Machine-learning estimates, not calculations

{"compound": "P63/mmc Zr(0001) on Fm-3m LaH2(110)", "method": "ML-estimated r2SCAN+rVV10", "work of separation [J/m²]": 1.83}
{"compound": "Pm-3m NbRh3(111) on R-3m Ti5Al2C3(0001)", "method": "ML-estimated r2SCAN+rVV10", "work of separation [J/m²]": 5.2}
{"compound": "Pt(001)/C-terminated W2C(110) interface", "method": "ML-estimated r2SCAN+rVV10", "remark": "this method has passed no lab check, and failed one on pairs that react", "work of separation [J/m²]": 3.95}
{"compound": "cubic FeNi3(110)/hexagonal CdS(11-20) junction", "method": "ML-estimated r2SCAN+rVV10", "remark": "this method failed a lab check: work of separation", "work of separation [J/m²]": 1.83}
{"compound": "Im-3m Nb(110) on Fd-3m LaRh2(100)", "method": "ML-estimated r2SCAN+rVV10", "work of separation [J/m²]": 3.86}
{"compound": "Fm-3m PbTe(100) on P213 FeSi(110)", "method": "ML-estimated r2SCAN+rVV10", "work of separation [J/m²]": 1.1}
{"compound": "hexagonal Pt2B(0001)/monoclinic MoO2(10-1) junction", "method": "ML-estimated r2SCAN+rVV10", "work of separation [J/m²]": 1.2}
{"compound": "hexagonal SrCuAs(10-10)/tetragonal Pr2O2Te(103) junction", "method": "ML-estimated r2SCAN+rVV10", "work of separation [J/m²]": 0.94}
{"compound": "trigonal MgI2(01-11)/cubic Mg2Sn(110) junction", "method": "ML-estimated r2SCAN+rVV10", "work of separation [J/m²]": 0.29}
{"compound": "trigonal SrSb2O6(11-20)/trigonal Sm2O2S(0001) junction", "method": "ML-estimated r2SCAN+rVV10", "work of separation [J/m²]": 1.63}
{"compound": "tetragonal InGaAs2(100) [zincblende (110)]/monoclinic BaBiO3(10-1) junction", "method": "ML-estimated r2SCAN+rVV10", "work of separation [J/m²]": 1.66}
{"compound": "rhombohedral KYS2(0001)/cubic InP(111)A junction", "method": "ML-estimated r2SCAN+rVV10", "work of separation [J/m²]": 0.4}
{"compound": "monoclinic Co2Al9(101)/hexagonal PdTe(0001) junction", "method": "ML-estimated r2SCAN+rVV10", "work of separation [J/m²]": 2.96}
{"compound": "Na(110)/BeAl2O4(101) interface", "method": "ML-estimated r2SCAN+rVV10", "remark": "this method failed a lab check: a work of adhesion's change between two substrates", "work of separation [J/m²]": 0.92}
{"compound": "cubic HfPdSn(100)/TiO2(100) (P42/mnm) junction", "method": "ML-estimated r2SCAN+rVV10", "work of separation [J/m²]": 1.51}
{"compound": "orthorhombic ZrPtGe(100)/cubic Ag(110) junction", "method": "ML-estimated r2SCAN+rVV10", "work of separation [J/m²]": 2.61}